Surrogate-model predictions

Calculations on the molybdenum–oxygen complex (Mo_Zn–O_Se) in zinc blende ZnSe (F-43m, no. 216) with ML-HSE (remark: shallow levels aren't counted) yield a (+/0) level relative to the valence band maximum of 1.26 eV.
With ML-r²SCAN, we obtain for interstitial yttrium diffusion in tetragonal ZrO2 (q=+3) a migration barrier of 2.37 eV.
With ML-estimated HSE, we obtain for Va_Si-mediated Nb_Si diffusion in 4H-SiC (q=+1) a migration barrier of 6.22 eV.
With ML-estimated HSE, we obtain for the potassium–phosphorus complex (K_B–P_B) in hexagonal BN (remark: shallow levels aren't counted) a (2+/+) level relative to the valence band maximum of 0.79 eV.